Hf6IrSn (space group P6/mmm), (30-31) surface | ML-r²SCAN | E_vac − EF: 3.83 eV
NdScO3(100)/Mg2Si(110) junction | ML-r2SCAN+rVV10 (remark: this method failed a lab check) | W_sep: 1.53 J m-2
Ga4SnSb2Se (space group I-42m) | ML-r2SCAN and r2SCAN+rVV10 | static dielectric constant ε0: 17.9
TiOs/AlGaAs2(001) interface | ML-r²SCAN | interface energy E_int: 1.27 J m-2
InSnTaS6 (space group P2) | ML-r²SCAN | ΔHf: -0.74 eV per atom
Li2AlGaSi4O12 (space group P-1) | ML-HSE | ε∞: 2.64
Mg5(PO4)3F (space group P6_3/m), Mg vacancy hopping, ion charge: 2, path: the easiest | ML-HSE06 on a learned potential's paths | migration energy barrier: 1.31 eV
Fe5Co12Ni18Ge30 (space group P1) | ML-r²SCAN | bare plasma frequency ωpl: 1.89 eV
La2Sc4Al3Se15 (space group C2) | ML-r2SCAN+rVV10 (remark: without LO-TO splitting) | highest Γ-point phonon frequency: 364 cm-1
PdPt9Sn2 (space group P4/mmm) | ML-r²SCAN | ΔHf: -0.25 eV per atom
AlGaSbAs (space group C2/c), (001) surface | an ML model of the study of adsorption in HSE06+D4 (starting from r2SCAN's structures) | HSE06-D4 Ead of H: 0.21 eV
AgLa3Fe4O12 (11-2) surface (space group Pm) | ML-RPBE | RPBE adsorption energy of Cl: -0.20 eV
YGeH (010) surface (space group Cmcm) | ML-r²SCAN | E_vac − EF: 3.38 eV
InxGa1−xAs (x = 0.75)/Al0.5Ga0.5As0.1875Sb0.8125 interface, coherently strained to (001)-oriented InP | ML-HSE06+SOC (remark: this method failed a lab check) | conduction-band offset (Al0.5Ga0.5As0.1875Sb0.8125 minus In0.75Ga0.25As): 1.09 eV
GdNbO4 (gadolinium niobate) (space group P2/c), (010)-oriented surface | ML-r²SCAN | VBM depth below vacuum: 7.62 eV
a-Ti0.7Hf0.3O2/SiGe3 interface | ML-r2SCAN with hybrid band edges (remark: a learned potential made the glass; this method failed a lab check) | electron tunneling barrier: 0.99 eV